About these data: all values are estimated by a machine-learned model of the named method and are neither calculated nor measured. Some random noise has been added.

The ML-HSE06 result for the pair binding energy for neutral defects (> 0 is attractive) of the Ru$_{i}$–Ta$_{i}$ complex in zinc-blende SiGe (an ordered alloy) is 1.05 eV.
For the S_i defect at the interface that Si(001) forms with Ta2Co (remark: an idealized interface), we find the ML-r²SCAN best-site segregation energy (interface minus semiconductor interior) to be -1.7 eV.
Checked the ML-HSE06 association energy for neutral defects (positive = bound) for a vacancy of B next to Sn on B's site in BN (F-43m) and got about 5.6 eV.
With ML-HSE06, the binding energy (neutral pair from neutral constituents, energy cost of separating the pair) for Hf incorporated on the Cu sublattice complexed with a vacant O site in cuprite Cu2O is about 0.2 eV.
We consider the Au(001)/CaMoO4(001) stack with an amount of sulfur equivalent to 0.31 ML between the layers (remark: this method failed a lab check: a work of adhesion's change between two substrates), for which the ML-r2SCAN+rVV10 work of separation (relaxed, with the impurity staying on whichever surface gives the lower energy) is about 0.39 J m-2.
Estimated binding energy of the complex for neutral pair from neutral constituents (energy cost of separating the pair) for the Hf_i–As_Sn complex in α-tin monoxide (P4/nmm) (ML-HSE06): 2.5 eV.
The table lists the ML-r²SCAN film-substrate work of separation (including relaxation, with the impurity remaining on the surface where it is more stable) for a layer of Ta(110) on a substrate of ZrN(001) with zirconium impurities at 8.6e14 cm⁻² sandwiched between them (remark: not checked against measurements) as 2.4 J m-2.
The separation energy per unit area (after relaxation, impurity kept on the side that minimizes the energy) that ML-r2SCAN+rVV10 assigns to RuB2(110) coated with Ir(111), with 4.6 atoms/nm² of zirconium at the boundary (remark: this method has passed no lab check, and failed one on pairs that react) is 3.8 J m-2.
System: substitutional germanium where ZrSi2 (C49) meets Si(110) (remark: an idealized interface); functional: ML-r²SCAN; dopant segregation energy (best interface site relative to the semiconductor interior, negative if the interface is preferred): -0.2 eV.
Entry for a Co dopant on a Si site paired with a Co dopant on a Ge site (CoSi–CoGe) in zincblende SiGe (an ordered alloy): ML-HSE06 E<sub>bind</sub> (neutral pair from neutral constituents, energy cost of separating the pair) = about 0.3 eV.
